Estimated by a model fitted to DFT

Within ML-HSE06, Sb substituting for Al and a vacancy on the O sublattice side by side in α-Al2O3 (remark: shallow levels aren't counted) is found to have a ε(0/-1) measured down from the conduction band edge of 1.76 eV.